Properties predicted by machine learning

At the ML-HSE06 hybrid DFT level, the (010) facet of Li₃BiO₄ [#13] (from the bulk band edges) shows a VBM depth below vacuum of 7.64 eV.

At the ML-r2SCAN+rVV10 with HSE06 band edges level, trigonal CaMg₂Bi₂ (0001) on palmierite-type Ba₃P₂O₈ (0001) shows a band offset VBM(CaMg₂Bi₂) − VBM(Ba₃P₂O₈) of 4.94 eV.

At the ML-r2SCAN meta-GGA level, FeAl/Ge (110) shows an interfacial energy per unit area (γ_int) of 0.92 J/m².

At the ML-HSE06 hybrid DFT level, Bi₂TeS₂ [#164] shows a predicted E_g of 1.34 eV.

At the ML-r2SCAN meta-GGA level, La₃O₄Br [#63] (at 300 kelvin) shows a k_L (no isotope scattering) of 3.9 W m⁻¹ K⁻¹.

According to ML-PBE0, Ba₁₅CdO₄F₂₄ [#8] has an E_f of -3.66 eV atom⁻¹.

According to ML-r2SCAN+U, Zn7Mo6O24 [P-1] has a shear modulus G of 27.1 GPa.

At the ML-r2SCAN+rVV10 with HSE06 band edges level, monolayer GaTe on a PdTe₂ electrode (remark: this method failed a lab check) shows a Φ_Bn of 1.03 eV.